Estimates, from a fitted model

Columns: ML-estimated photoelectric work function [electron volts]; ML-estimated total thermal conductivity [W/mK]; ML-estimated ΔH_f [eV/atom]; ML-estimated shear modulus μ [gigapascals]; ML-estimated volume per atom [Å³]
Gd0.75Ce0.25 = 3.05 6.6 -0.09 19.8 33.3
Eu0.1Lu0.9 [P63/mmc] = 3.07 9.4 -0.07 25.1 30.8
PdMnO2 = 4.82 36.9 -1.43 56 11.77
Mn0.2Fe0.8 = 4.48 27.9 0.01 81 12.05
CaGa6 = 3.97 20.6 -0.27 26.3 20.0
CeSi0.2C0.8 [Pnma] = 2.30 2.26 -0.56 39.7 20.2
Pr0.95Er0.05B5.87 = 3.11 63 -0.49 106 10.09
TePt3 = 4.85 12.0 -0.13 31.6 17.56
Ti2S3N12 = 5.33 3.92 0.12 14.9 15.91
Zr3B2 [P4/mbm] = 3.66 23.1 -0.68 88 15.29
Co4Ag3CNF10 = 5.47 1.02 -1.60 20.5 12.93
Eu3Te4 = 3.98 1.00 -1.72 20.0 32.6
Ce0.9Y0.1B6 = 2.70 41.4 -0.55 113 10.12
Sr0.38Nd0.62B6 = 2.63 44.5 -0.45 133 9.98
SnNb2S6 [R3] = 5.11 2.01 -0.88 25.7 21.2
GdSBr = 4.46 1.36 -2.30 18.1 27.6
Ba2Cu3P5 = 3.64 9.4 -0.66 40.0 20.1
SnH6CNF3 [Pc] = 4.97 0.96 -0.97 7.9 10.16
V0.9F0.1 = 4.54 17.9 -0.40 60 13.28
BaO6 = 4.87 1.08 -0.81 10.2 15.70
ZnCo(SeSiAs)4 = 4.99 2.62 -0.38 27.3 22.1
TlBi0.66Sb0.34Te2 = 4.75 0.79 -0.25 20.0 33.4
CrAs2 = 4.74 6.4 -0.22 83 16.08
ScMn2Ag3S5 = 4.87 0.60 -0.94 25.5 19.36